BiLiP2Te6 (space group P2_1) by ML-r2SCAN shifted to the HSE06 gap + spin-orbit coupling -> birefringence at 589 nm 0.5
Rb2TiTeS2 (space group Cmcm) by ML-r2SCAN+rVV10 shifted to the HSE06 gap -> birefringence at 589 nm 0.9